Please note that all values here are machine-learned estimates of the indicated method's results, not actual calculations or measurements. Some random noise has been added.

Estimated r2SCAN puts the work of separation (relaxed, with the impurity staying on whichever surface gives the lower energy) for an overlayer of Re(0001) on wolframite-type MgWO4(-111) with B impurities at 1.1e15 cm⁻² at the buried interface (remark: not checked against measurements) at 1.2 J/m2.
For reference, the estimated r2SCAN+rVV10 relaxed work of separation (impurity left on the energetically preferred surface) for Au(111) on rock salt-type HfN(110) with 0.45 ML of S between them (remark: this method has passed no lab check, and failed one on pairs that react) is 0.59 J/m2.
Estimated r2SCAN+rVV10 puts the relaxed work of separation (impurity left on the energetically preferred surface) for Au(001) on FeSi-type CoSi(110) with O at 1 monolayer coverage where the two meet (remark: this method has passed no lab check, and failed one on pairs that react) at 1.0 J/m2.
Applied to the interface between CuAu(101) and Zr-ended aluminium diboride-type ZrB2(0001) containing F at 0.58 monolayer coverage (remark: not checked against measurements), estimated r2SCAN gives the impurity-modified work of separation as 0.2 J/m2.
Estimated relaxed interfacial work of separation for the Ni(001)/RuO2(110) (rutile structure) boundary decorated with S at 2/3 monolayer coverage (remark: this method has passed no lab check, and failed one on pairs that react) (estimated r2SCAN+rVV10): 1.0 J/m².
The estimated r2SCAN prediction for the work of adhesion (energy per area to part the interface into relaxed surfaces, leaving the impurity where the energy is lower) of Mo(110) bonded to NaCl(110) (rock salt structure) with Ti at an areal density of 4.6 nm^-2 in between (remark: not checked against measurements) is 0.9 J/m2.
Within the estimated r2SCAN approximation, the relaxed separation work for the TiAl(101)/rock salt-type LiCl(110) interface after the addition of Al at an areal density of 12.8 nm^-2 (remark: not checked against measurements) takes the value 0.2 J/m².
In this work, the interfacial work of separation (both surfaces relaxed, impurity retained by the one that binds it more strongly) for the Cd(0001)/tetragonal zirconia-type ZrO2(101) stack with 12.1 atoms/nm² of F between the layers (remark: this method failed a lab check: a work of adhesion's change between two substrates) at the estimated r2SCAN+rVV10 level is 1.2 J/m².
